Machine-learning estimates (not first-principles results).

When non-crystalline Se<sub>0.73</sub>Ge<sub>0.14</sub>As<sub>0.08</sub>S<sub>0.05</sub> is calculated with ML-r2SCAN+D3 (remark: a learned potential made the glass), the predicted bandgap without tail states is 1.76 eV.
When Mg<sub>2</sub>Sc<sub>3</sub>Be<sub>4</sub>Si<sub>3</sub>N<sub>3</sub> (space group P4/mmm, #123) is calculated with ML-r2SCAN meta-GGA, the B<sub>0</sub> is 126 GPa.
When a rubidium interstitial (Rb<sub>i</sub>) in RbBr (space group R3c, #161) is calculated with ML-HSE06 hybrid DFT (remark: further charges may be stable), the (0/+) charge transition level above the VBM is 4.99 eV.
When ZrB2 on Si(001), with segregated O is calculated with ML-r2SCAN meta-GGA, the interfacial energy σ is 0.99 J/m2.
We ran ML-r2SCAN meta-GGA on the interface between VB and ZnTe(001) and found that its interfacial energy σ is 2.40 J/m2.
When non-crystalline Se<sub>0.37</sub>Si<sub>0.22</sub>S<sub>0.2</sub>As<sub>0.11</sub>Ge<sub>0.1</sub> is calculated with ML-HSE06 hybrid DFT (remark: a learned potential made the glass), the predicted bandgap without tail states is 2.59 eV.
We ran ML-r2SCAN+rVV10 on orthorhombic CuTe(001) on an orthorhombic SiS<sub>2</sub>(110) substrate (remark: this method failed a lab check) and found that its ideal work of separation is 0.17 J/m2.
We ran an ML model of a dielectric-dependent hybrid+SOC on the interface of La<sub>0.5</sub>Bi<sub>0.5</sub>Al<sub>0.25</sub>Sc<sub>0.75</sub>O<sub>3</sub> with CaSnO<sub>3</sub> on a (001) Ba<sub>0.5</sub>Sr<sub>0.5</sub>ZrO<sub>3</sub> substrate (remark: this method failed a lab check) and found that its valence band step from CaSnO<sub>3</sub> to La<sub>0.5</sub>Bi<sub>0.5</sub>Al<sub>0.25</sub>Sc<sub>0.75</sub>O<sub>3</sub> is 1.24 eV.